CaMg3GePd3Au3 [Amm2]; ML-DFT-r2SCAN; bulk modulus B 95 GPa
CoNi2RhO5 [P63/mmc]; ML-r²SCAN+U; bulk modulus B 198 GPa